None of the values below was calculated or measured; each is a machine-learned estimate of what the named method would yield. Some random noise has been added.

System: Pd on Ge's site next to W on Ge's site in zinc-blende SiGe (F-43m, an ordered alloy); functional: ML-hybrid DFT (HSE06); binding energy for neutral defects (isolated defects minus complex): 0.4 eV.
If you need the attachment energy (one extra neutral interstitial joining a neutral cluster, positive if bound) for the dopant-decorated vacancy SV in Ge after capturing an extra Pt atom between lattice sites, ML-hybrid DFT (HSE06) gives 3.41 eV.
ML-hybrid DFT (HSE06) puts the binding energy of the complex (neutral defects, energy released on pairing) for Ni on Si's site next to interstitial W in diamond cubic Si (Fd-3m) at 2.3 eV.
Q: What is the ML-hybrid DFT (HSE06) E$_b$ (positive means attraction) for neutral defects for the Cr–F complex (Cr$_{Ge}$–F$_{Si}$) in zinc-blende SiGe (F$\bar{4}$3m, cubic, compositionally ordered alloy)? A: 2.2 eV.
In the case of Y at a substitutional site adjacent to F at a substitutional site in elemental silicon, the complex binding energy for neutral pair from neutral constituents (positive = bound) from ML-hybrid DFT (HSE06) is 4.3 eV.
Our ML-hybrid DFT (HSE06) estimate of the binding energy (positive if bound) for neutral pair from neutral constituents for the Ni(Si)-Feᵢ associate in diamond cubic elemental silicon is 1.8 eV.
ML-hybrid DFT (HSE06) | the strontium-platinum pair (Sr_Ge–Pt_Ge) in Ge | Eb for neutral defects (positive if bound) | about 1.4 eV
For the In2S2V complex in diamond cubic Si (Fd-3m, cubic) (remark: all defects neutral), ML-hybrid DFT (HSE06) gives the total cluster binding energy as 8.3 eV.
Method: ML-hybrid DFT (HSE06); property: pair binding energy (> 0 is attractive) for neutral pair from neutral constituents; structure: the Zn–Pd complex (Zn<sub>Si</sub>–Pd<sub>Si</sub>) in zinc-blende Si<sub>0.5</sub>Ge<sub>0.5</sub> (alloy in an ordered configuration); value: 0.5 eV.
In the case of the B-Hf pair (B_Si–Hf_Si) in silicon-I, the association energy for neutral defects (energy cost of separating the pair) from ML-hybrid DFT (HSE06) is about 0.8 eV.
